- amorphous TiO0.55N0.97: ML-r²SCAN (remark: a learned potential made the glass) static dielectric constant 36.4